ML estimates for possibly hypothetical materials (not first-principles results):

Compound; Space group; System; Theory; Remark; Result
Dy9 Gd4 La3 O22; P1; -; ML-r2SCAN; -; bulk elastic modulus 139 GPa
Ge1 O5 Pm2; P2₁/c; -; ML-r2SCAN; -; static k value 13.7
Sn(SeO3)2; P21/c; Ni on Sn's site; ML-DD-RSH-CAM; further charges may be stable; (0/-) acceptor level above the valence band 2.12 eV
Cd2 Fe1 Lu3 O8; R3̄m; -; ML-r²SCAN+U; -; ΔE_f -2.79 eV per atom